ML-r2SCAN+D4 gives CaFeC6Br4F12 (P21/c) an estimated energy gap of 2.00 eV.

ML-RPBE predicts that a (1 1 0)-oriented surface of Sc6GeSe2S3 (C2/m) has a DFT-RPBE adsorption energy E_ads of C of 2.86 eV.

ML-r²SCAN gives ZnO–Ga2O3–WO3 glass (71.9 mol% ZnO, 12.4 mol% Ga2O3, 15.7 mol% WO3) (remark: a learned potential made the glass) a static relative permittivity εr of 13.2.

ML-r2SCAN+rVV10 predicts that Si0.94Zr0.06O0.53N0.98 glass (remark: a learned potential made the glass) has a density ρ of 3.04 g/cm³.

ML-HSE06 gives Ba2Eu4Cd3Bi6 (P-3m1) an estimated energy gap of 0.06 eV.

ML-RPBE predicts that a (1 0 0)-oriented surface of BiZnTe (C2/m) has a DFT-RPBE adsorption energy E_ads of H of 0.94 eV.

ML-r2SCAN+rVV10 with HSE06 band edges gives the point defect Al_Zn in Cd2ZnTe3 (Cc) (remark: further charges may be stable) a (1+/0) CTL above the VBM of 1.76 eV.

ML-PBEsol+U gives TiMn2PbO8 (P2/c) a high-frequency dielectric constant of 9.9.

ML-r²SCAN gives Sc14Mn14Si8Ge10C7 (Cm) an E_f of -0.57 eV atom⁻¹.

ML-HSE06 + spin-orbit coupling predicts that the Al0.1875Ga0.8125As0.875P0.125–AlAs0.5625P0.4375 heterointerface, pseudomorphic on Zn0.875Mg0.125S(110) (remark: this method failed a lab check) has a conduction-band edge of AlAs0.5625P0.4375 above that of Al0.1875Ga0.8125As0.875P0.125 of -0.47 eV.

ML-r2SCAN+rVV10 gives the Li3TeO3(OH) bilayer (remark: this method failed a lab check) an energy per unit area required to separate the layers of 0.290 J/m2.

ML-HSE06 predicts that the point defect Al_Mg in MgHg2S3 (Cmc21) (remark: further charges may be stable) has a (1+/0) CTL above the VBM of 1.72 eV.